These calculated values have been blurred a little, so none is exact.

Entry for a complex of Mg incorporated on the Hf sublattice and Ti incorporated on the Hf sublattice (Mg_Hf–Ti_Hf) in ordered Hf0.5Zr0.5O2 (Pc, monoclinic, chemically ordered alloy): approximate r2SCAN transition level ε(2−/3−) measured from the VBM = 3.5 eV.
The entry for a complex of Cd incorporated on the Ga sublattice and Sc incorporated on the Ga sublattice (Cd_Ga–Sc_Ga) in wurtzite gallium mononitride (P63mc, hexagonal) records the approximate HSE06 complex binding energy for neutral defects (positive if bound) as -0.1 eV.
The approximate r2SCAN+rVV10 functional places the ideal work of separation (W_sep) for rhombohedral perovskite-structured LaAlO3(10−14) with an Ag(001) overlayer (remark: this method failed a lab check: a work of adhesion's change between two substrates) at about 0.97 J m⁻².
Property: lowest energy found at a separation of 3.21 Å relative to the nearest-neighbor pair (charge state -2); system: a complex of B incorporated on the Si sublattice and C incorporated on the N sublattice (B_Si–C_N) in sinoite (disilicon dinitride oxide) (remark: B_Si–C_N can rearrange into a lower defect); approximate r2SCAN value: -0.36 eV.
Approximate HSE06 predicts the transition level ε(3+/2+) measured from the VBM for a complex of F incorporated on the O sublattice and Si incorporated on the Y sublattice (F_O–Si_Y) in bixbyite yttrium sesquioxide to be 0.45 eV.
At the approximate HSE06 level, the metastable transition level ε(1−/2−) measured from the VBM for a complex of a H interstitial defect and a H interstitial defect (H_i–H_i) in ferroelectric orthorhombic hafnium(IV) oxide is 2.75 eV.
Note that the approximate r2SCAN+rVV10 separation work for HfN(100) on a monoclinic MoO2(10-1) substrate is about 2.05 J m⁻².
The approximate r2SCAN (Ansatz) prediction for the segregation energy per defect of a Σ5(210) CSL boundary in Co decorated with B at interstice no. 1 is about -2.5 eV.
Approximate HSE06 | a complex of Ga incorporated on the Zr sublattice and N incorporated on the O sublattice (Ga_Zr–N_O) in monoclinic zirconium(IV) oxide (P21/c, monoclinic) | complex binding energy for neutral defects (positive if bound) | about 2.8 eV
Density functional theory with approximate r2SCAN puts the segregation energy from bulk Ge for C in place of Ge or Si at the interface of Ge on Si(110) (0.8×10¹⁴ per cm²) at about -0.38 eV.
[approximate dielectric-dependent hybrid + SOC] The ΔEv (β-AlIn0.5Ga0.5O3 relative to β-Ga2O3) for β-AlIn0.5Ga0.5O3/β-Ga2O3 on β-Ga2O3(−201) (remark: this method failed a lab check: barrier for holes) is 0.22 eV.
Evaluating the (0 1 0) in-plane migration barrier for Sb diffusing interstitially in ordered ferroelectric Hf0.5Zr0.5O2 (charge state +5) (remark: The r2SCAN search in the smaller supercell gave a path whose top lies 0.3 eV above this path's highest saddle in that same cell; In r2SCAN the search met a form with two or more host atoms on other elements' sites, 2.4 eV under the path's top) with approximate HSE06 gives about 2.71 eV.
